BeS in F-43m, P on S's site; ML-r2SCAN, against HSE06's band edges; defect's deepest level, from the nearer band edge: 1.67 eV
ZrAs2SeS9 in P2, hydrogen interstitial; ML-r2SCAN+rVV10, against HSE06's band edges; defect's deepest level, from the nearer band edge: 0.87 eV
AgNbO3 in R3c, zirconium on the niobium site; ML-r2SCAN, against HSE06's band edges; defect's deepest level, from the nearer band edge: 0.55 eV
hafnon (HfSiO4), hydrogen interstitial; ML-r2SCAN, against HSE06's band edges; defect's deepest level, from the nearer band edge: 2.73 eV
AuTiTaO6 in P42nm, oxygen vacancy; ML-r2SCAN, against HSE06's band edges; defect's deepest level, from the nearer band edge: 0.85 eV
B8SbAs7 in F-43m, cobalt on the boron site; ML-r2SCAN+rVV10, against HSE06's band edges; defect's deepest level, from the nearer band edge: 0.61 eV
RbScAl4CTeSe5 in Cm, boron on the carbon site; ML-r2SCAN, against HSE06's band edges; defect's deepest level, from the nearer band edge: 0.53 eV
LaBiO4 in C2/c, vanadium on the lanthanum site; ML-r2SCAN, against HSE06's band edges; defect's deepest level, from the nearer band edge: 1.15 eV